Caption: YF2 (yttrium difluoride) unit cell. ML-estimated volume modulus: 84 gigapascals.
Likewise, Fe0.455Mn0.455Se2 possesses an ML-estimated compression modulus of 55 gigapascals.
TaPd / ML-estimated bulk modulus / 223 GPa
Quick answer: NaSbSeS has a room-temperature ML-estimated bulk modulus of 24.4 GPa.
Typical ML-estimated bulk modulus of Zr2GeC: 195 gigapascals
AgBr2 features an ML-estimated bulk modulus K of 18.0 GPa.
Sample: Ta0.26W0.74B. Known ML-estimated bulk modulus: 409 GPa.
Students should remember that Ba0.42Ni4Sb7.66Sn4.34 has an ML-estimated bulk modulus of 73 GPa.